Surrogate-model predictions

With estimated r²SCAN+rVV10, we obtain for CoPt(101) deposited on CaHBr(001) (remark: this method failed a lab check: work of separation) a work of separation of 0.32 J/m².